Surrogate-model predictions

The +3 state of interstitial La atoms in zinc-blende BAs was studied in ML-HSE06, where its hopping barrier for long-range diffusion equals 2.46 eV.
The 1NN complex of the W_Zr substitutional defect with a single Ta atom replacing Zr in monoclinic ZrO2 [P21/c] was studied in ML-estimated HSE06, where its energy released by the reaction Ta_Zr(+1) + W_Zr(+2) → Ta_Zr–W_Zr(+3) equals -0.18 eV.